Surrogate-model predictions

1. VB<sub>2</sub>(10-12) with an YSi(111) overlayer: ML-r²SCAN+rVV10 W<sub>sep</sub> 2.87 J/m2
2. Mo<sub>2</sub>GaC(0001) with a MnPt(110) overlayer: ML-r²SCAN+rVV10 W<sub>sep</sub> 4.56 J/m2
3. Ta<sub>2</sub>C(0001) with a CoSn<sub>2</sub>(110) overlayer: ML-r²SCAN+rVV10 W<sub>sep</sub> 3.72 J/m2
4. F-43m NiMnSb(111) on P21/c MoO2(010): ML-r²SCAN+rVV10 W<sub>sep</sub> 2.17 J/m2
5. Pm-3n Nb3Sn(111) on P-3m1 Er2O2Se(0001): ML-r²SCAN+rVV10 (remark: this method failed a lab check: work of separation) W<sub>sep</sub> 2.02 J/m2
6. Cmcm Nb2B3(010) on P4/mmm TiAlN2(001) [rock salt (100)]: ML-r²SCAN+rVV10 W<sub>sep</sub> 2.88 J/m2
7. Pm-3m TmAu(100) on I4/mmm VNi3(112): ML-r²SCAN+rVV10 W<sub>sep</sub> 3.53 J/m2
8. RbDyO<sub>2</sub>(10-14) with a ZrRu(111) overlayer: ML-r²SCAN+rVV10 (remark: this method failed a lab check: work of separation) W<sub>sep</sub> 1.62 J/m2